These calculated values have been blurred a little, so none is exact

crystal	symmetry	case	method	remark	0/-1 thermodynamic level (from VBM) [eV]
monoclinic HfO2	P21/c	substitutional Sn on the Hf site as a nearest neighbour of a single Ba atom replacing Hf	approximate HSE06	the host may rearrange around Ba_Hf–Sn_Hf(0)	1.37